Task: estimate the ML-r2SCAN+rVV10 with HSE06 band edges result for monolayer BiOBr on NiSi2(110) (remark: this method failed a lab check).
Answer: E_c − E_F at the interface -0.2 eV

Q: What does ML-r2SCAN+rVV10 with HSE06 band edges give for GeSe monolayer on a VN(100) electrode (remark: this method failed a lab check)?
A: The E_c − E_F at the interface is 0.4 eV.

Task: estimate the ML-r2SCAN+rVV10 with HSE06 band edges result for GaSe monolayer on a NbSe2 electrode (remark: this method failed a lab check).
Answer: E_c − E_F at the interface 2.2 eV

Task: estimate the ML-r2SCAN+rVV10 with HSE06 band edges result for antimonene monolayer on a Ca2N electrode (remark: this method failed a lab check).
Answer: E_c − E_F at the interface 0.6 eV

Task: estimate the ML-r2SCAN+rVV10 with HSE06 band edges result for ZrSe2 monolayer on a RuO2(110) electrode (remark: this method failed a lab check).
Answer: E_c − E_F at the interface 0.6 eV

Q: What does ML-r2SCAN+rVV10 with HSE06 band edges give for ZrS3 monolayer on a Pb(100) electrode (remark: this method failed a lab check)?
A: The E_c − E_F at the interface is 0.1 eV.

Q: What does ML-r2SCAN+rVV10 with HSE06 band edges give for Sb2Te3 monolayer on a Sn(101) electrode (remark: this method failed a lab check)?
A: The E_c − E_F at the interface is -0.2 eV.

Q: What does ML-r2SCAN+rVV10 with HSE06 band edges give for monolayer PtTe2 on IrO2(110) (remark: this method failed a lab check)?
A: The E_c − E_F at the interface is 0.8 eV.

Task: estimate the ML-r2SCAN+rVV10 with HSE06 band edges result for WSi2N4 monolayer on a Ta(100) electrode (remark: this method failed a lab check).
Answer: E_c − E_F at the interface 0.2 eV

Task: estimate the ML-r2SCAN+rVV10 with HSE06 band edges result for monolayer ZrNCl on Pd(111) (remark: this method failed a lab check).
Answer: E_c − E_F at the interface 0.3 eV

Task: estimate the ML-r2SCAN+rVV10 with HSE06 band edges result for BiOCl monolayer on a Mg(0001) electrode (remark: this method failed a lab check).
Answer: E_c − E_F at the interface -0.5 eV

Q: What does ML-r2SCAN+rVV10 with HSE06 band edges give for ZrSe3 monolayer on a Zn(10-10) electrode (remark: this method failed a lab check)?
A: The E_c − E_F at the interface is 0.4 eV.